Output of a DFT surrogate for possibly hypothetical materials (not calculations):

When Co$_{3}$Ga (space group Pm-3m) is calculated with ML-r2SCAN, the intensity reflection coefficient at 650 nm is 66.7 %.
We ran ML-r2SCAN on ScAs$_{7}$ (space group Fm-3m) and found that its intensity reflection coefficient at 650 nm is 75.1 %.